Approximate values from a learned model for possibly hypothetical materials (not calculations).

ML-r²SCAN run on CsFeMoO5 (P3121) finished: Frohlich constant for electrons = 9.0
ML-r²SCAN run on Ba₂ScAg₅S₆ (Pnma, No. 62) finished: Frohlich constant for electrons = 1.56
ML-r²SCAN run on RbSb₄F₁₃ (P1̄, No. 2) finished: Frohlich constant for electrons = 8.5
ML-r²SCAN run on Sr₂Mg(YO₃)₂ (C2/m, No. 12) finished: Frohlich constant for electrons = 2.85